Estimated by a model fitted to DFT

Calculations on scandium trialuminide (110)/titanium hydride (101) with surrogate r²SCAN+rVV10 yield an interface separation energy of 1.76 J/m^2.

With surrogate r²SCAN+rVV10, we obtain for Nb3B4(001)/Ca3BiN(100) (remark: this method failed a lab check: work of separation) an interface separation energy of 1.58 J/m^2.

Calculations on a film of cerium(111) on O-ended delafossite-structured PtCoO2(01−11) with surrogate r²SCAN+rVV10 (remark: this method has passed no lab check, and failed one on pairs that react) yield a work of interfacial separation per unit area of 4.1 J/m^2.

With surrogate r²SCAN+rVV10, we obtain for magnesium orthogermanate (111)/copper zinc silicon sulfide (110) an interface separation energy of 1.37 J/m^2.

With surrogate r²SCAN+rVV10, we obtain for R-3c LaCuO3(01-12) on P-3m1 Er2O2Se(0001) (remark: this method failed a lab check: work of separation) an interface separation energy of 1.59 J/m^2.

With surrogate r²SCAN+rVV10, we obtain for Co2FeAl(110)/trigonal silicon nitride (10-10) (remark: this method failed a lab check: work of separation) an interface separation energy of 1.99 J/m^2.

Calculations on a film of cadmium(0001) on Ti-ended 312 MAX-structured titanium silicon carbide (0001) with surrogate r²SCAN+rVV10 (remark: this method has passed no lab check, and failed one on pairs that react) yield a work of interfacial separation per unit area of 3.06 J/m^2.

With surrogate r²SCAN+rVV10, we obtain for scandium trialuminide (111)/bismuth telluride (0001) (remark: this method failed a lab check: work of separation) an interface separation energy of 0.72 J/m^2.

With surrogate r²SCAN+rVV10, we obtain for Fm-3m Au(100) on R-3m TlBiS2(0001) (remark: this method failed a lab check: work of separation) an interface separation energy of 0.72 J/m^2.

With surrogate r²SCAN+rVV10, we obtain for Im-3m W(110) on I4/mmm Na4OI2(001) (remark: this method failed a lab check: work of separation) an interface separation energy of 0.46 J/m^2.

With surrogate r²SCAN+rVV10, we obtain for CaAgP(10-10)/tin disulfide (0001) an interface separation energy of 0.75 J/m^2.

With surrogate r²SCAN+rVV10, we obtain for FeNi3(100)/copper indium diselenide (101) (remark: this method failed a lab check: work of separation) an interface separation energy of 2.27 J/m^2.

With surrogate r²SCAN+rVV10, we obtain for K2Pt(111)/SrSi6N8(010) an interface separation energy of 0.62 J/m^2.

With surrogate r²SCAN+rVV10, we obtain for P63/mmc BaAgSb(0001) on Fddd RuGa2(001) an interface separation energy of 0.97 J/m^2.

With surrogate r²SCAN+rVV10, we obtain for Pm-3m VIr3(110) on Pm-3m TiRe(111) an interface separation energy of 6.47 J/m^2.

Calculations on iridium triantimonide (110)/silver oxide (110) with surrogate r²SCAN+rVV10 yield an interface separation energy of 1.71 J/m^2.

With surrogate r²SCAN+rVV10, we obtain for SrSn(010)/TaNi3(100) an interface separation energy of 1.94 J/m^2.

Calculations on bismuth niobate (010)/barium magnesium tungstate (111) with surrogate r²SCAN+rVV10 yield an interface separation energy of 1.47 J/m^2.

With surrogate r²SCAN+rVV10, we obtain for Sr2Nb5O9(001)/yttrium sesquicarbide (100) an interface separation energy of 1.9 J/m^2.

Calculations on Fm-3m Al(100) on P-62m SrP(10-10) with surrogate r²SCAN+rVV10 (remark: this method failed a lab check: work of separation) yield an interface separation energy of 1.25 J/m^2.

Calculations on dititanium oxide (0001)/zirconium molybdate (20-1) with surrogate r²SCAN+rVV10 (remark: this method failed a lab check: work of separation) yield an interface separation energy of 5.04 J/m^2.

Calculations on Im-3m Nb(100) on Pnma BeAl2O4(100) with surrogate r²SCAN+rVV10 (remark: this method failed a lab check: work of separation) yield an interface separation energy of 2.24 J/m^2.

Calculations on Mo3Ge(100)/Mo5Ge3(100) with surrogate r²SCAN+rVV10 yield an interface separation energy of 3.46 J/m^2.

Calculations on Fd-3m YNi2(110) on I-42m Cu2ZnSiTe4(110) with surrogate r²SCAN+rVV10 (remark: this method failed a lab check: work of separation) yield an interface separation energy of 2.29 J/m^2.